Note: every value here is a machine-learned estimate of the named method's result; none was calculated or measured. Some random noise has been added.

ML-HSE06 pair binding energy (neutral pair from neutral constituents, isolated defects minus complex) for a nearest-neighbor $\mathrm{In_{Ge}}$–$\mathrm{Nb_{Ge}}$ pair in zinc-blende Si$_{0.5}$Ge$_{0.5}$ (ordered alloy): 1.1 eV.
For diamond-cubic Ge (Fd-3m) containing a single carbon interstitial attached to the As4V complex, we find the ML-HSE06 trapping energy (energy released when the neutral cluster binds one more neutral interstitial) to be about 0.4 eV.
This section concerns the P_{Si}–Co_{i} pair in diamond cubic silicon (Fd-3m), whose E_b (neutral pair from neutral constituents, positive if bound) in ML-HSE06 is 0.84 eV.
Question: For the (P_Ge + Cl_Ge) complex in diamond-cubic Ge, what is the binding energy (positive means attraction) for neutral pair from neutral constituents in ML-HSE06? Answer: 1.24 eV.
The ML-HSE06 result for the binding energy (positive means attraction) for neutral pair from neutral constituents of the Ru_Ge-Cd_Ge associate in Ge is 0.24 eV.
Question: For hydrogen at an interstitial site bound to a vacant site bordered by four C in substitutional positions in diamond-cubic germanium, what is the incremental binding energy (separate cluster and interstitial minus the combined complex, all neutral) in ML-HSE06? Answer: 3.5 eV.
The ML-HSE06 number for the complex binding energy for neutral pair from neutral constituents (isolated defects minus complex) of the Se_{Ge}–Re_{Ge} center in zincblende GeSi (F4̄3m, ordered arrangement of the alloy atoms) is 1.7 eV.
ML-HSE06 predicts the pair binding energy (neutral defects, positive means attraction) for nitrogen replacing silicon complexed with interstitial vanadium in zinc-blende SiGe (F-43m, alloy with ordered site occupancy) to be 2.82 eV.
